Estimates for ideal, clean interfaces

We ran surrogate r2SCAN+rVV10 on a Cd(0001) [P6_3/mmc]/RuB2(100) [Pmmn] stack and found that its work of separation is 1.89 J/m².